Ca$_{3}$Y$_{3}$Si$_{28}$Ru$_{21}$W (P1) | ML-r²SCAN | heat of formation: -0.70 eV/atom
Na$_{2}$HgSiS$_{4}$ (Pmn2$_{1}$), sodium-on-mercury antisite | ML-r²SCAN with HSE06 band edges (remark: further charges may be stable) | trap level E$_{t}$ − E$_{v}$ (0/−1): 0.74 eV
CrNi$_{3}$ (Pm$\bar{3}$m), (100) surface | ML-r²SCAN | surface energy: 2.56 J/m^2
Pt(001) on a NbO(110) substrate | ML-r²SCAN+rVV10 (remark: this method failed a lab check) | interfacial work of separation: 4.19 J/m^2
BaHf0.75Ti0.25O3/LaLu0.75Y0.25O3 on LaInO3(001) | an ML model of a dielectric-dependent hybrid with spin–orbit coupling (remark: this method failed a lab check) | conduction band offset E$_{c}$(second layer) − E$_{c}$(first layer): 2.67 eV
Rb$_{2}$S$_{2}$ (P$\bar{6}$2m), nitrogen atom occupying a sulfur lattice site | ML-DD-RSH-CAM (remark: further charges may be stable) | trap level E$_{t}$ − E$_{v}$ (0/−1): 3.52 eV
FrAc2SbTe2 (P63/mmc) | ML-r²SCAN+rVV10 | hole mass: 0.84 m₀
Cu$_{2}$Ti$_{3}$Ta$_{2}$O$_{12}$ (P$\bar{1}$) | ML-HSE06 (remark: without LO-TO splitting) | top zone-centre optical mode: 931 cm^-1
Ti$_{2}$CCl$_{2}$ contact to monolayer α-In$_{2}$Se$_{3}$ (tetrahedral In down) | ML-r²SCAN+rVV10 | ideal work of separation (unrelaxed): 0.22 J/m^2
NbP(101) (I4$_{1}$md)/GaP(110) (F$\bar{4}$3m) interface | ML-r²SCAN+rVV10 with HSE06 band edges (remark: this method failed a lab check) | E$_{c}$ − E$_{F}$ at the interface: 1.15 eV
KYS$_{2}$(10$\bar{1}$4) (R$\bar{3}$m)/BaMgF$_{4}$(010) (Cmc2$_{1}$) | ML-r²SCAN+rVV10 with HSE06 band edges | valence band offset E$_{v}$(film) − E$_{v}$(substrate): 5.11 eV
Ti (P6$_{3}$/mmc), Al at infinite dilution | ML-r²SCAN | solution energy E$_{sol}$ (elemental solute reference): -1.01 eV